Please note that all values here are machine-learned estimates of the indicated method's results, not actual calculations or measurements. Some random noise has been added.

At the ML-estimated HSE06 level, the pair binding energy (neutral pair from neutral constituents, > 0 is attractive) for a vacancy of Si next to Se on C's site in 4H-SiC (P63mc) is 6.4 eV.
Note on a vacancy on the O sublattice complexed with a W substitutional on Zr in ordered Hf0.5Zr0.5O2 (Pc, #7, alloy in an ordered configuration): binding energy for neutral defects (isolated defects minus complex) with ML-estimated HSE06 is 1.9 eV.
ML-estimated HSE06 | a nearest-neighbor P_Cd–S_Te pair in zinc blende CdTe (F4̄3m) | association energy (neutral defects, energy released on pairing) | 0.47 eV
The value we adopt for the ML-estimated r²SCAN+rVV10 relaxed work of separation (impurity left on the energetically preferred surface) of the TiN (001)/Ti-terminated Ti3SiC2 (0001) (312 MAX structure) stack with 0.09 ML of C between the layers (remark: this method has passed no lab check, and failed one on pairs that react) is about 2.51 J/m^2.
For the 1NN complex of the B adatom with one Zr atom adsorbed on the sheet in 1L MoSe2, the ML-estimated HSE06 pairing energy (isolated neutral defects minus neutral pair, positive if bound) is about 2.7 eV.
The binding energy (positive if they attract) (between neutral defects) that ML-estimated HSE06 assigns to the manganese–manganese complex (Mn_W–Mn_i) in 2H-tungsten(IV) selenide (P63/mmc) is about 2.8 eV.
